Estimated by a model fitted to DFT

{"compound": "P63/mmc Zr(0001) on Fm-3m BaF2(111)", "method": "estimated r2SCAN+rVV10", "remark": "this method failed a lab check: work of separation", "ideal work of separation [J/m²]": 0.91}
{"compound": "Zr3Si(100) on a VIr3(100) substrate", "method": "estimated r2SCAN+rVV10", "ideal work of separation [J/m²]": 5.17}
{"compound": "Pd2B(010) on a NbP(103) substrate", "method": "estimated r2SCAN+rVV10", "ideal work of separation [J/m²]": 2.32}
{"compound": "I41md NbAs(001) on Pm-3m YAg(110)", "method": "estimated r2SCAN+rVV10", "ideal work of separation [J/m²]": 3.08}
{"compound": "NiCl2(0001) on a RuP2(101) substrate", "method": "estimated r2SCAN+rVV10", "ideal work of separation [J/m²]": 0.33}
{"compound": "TiP2S6(110) on a MgCN2(01-12) substrate", "method": "estimated r2SCAN+rVV10", "ideal work of separation [J/m²]": 0.3}
{"compound": "Sc5Si3(10-10) on a La2O2S(01-11) substrate", "method": "estimated r2SCAN+rVV10", "remark": "this method failed a lab check: work of separation", "ideal work of separation [J/m²]": 1.54}
{"compound": "Ti(10-10) on a KTaO3(100) substrate", "method": "estimated r2SCAN+rVV10", "remark": "this method failed a lab check: work of separation", "ideal work of separation [J/m²]": 1.04}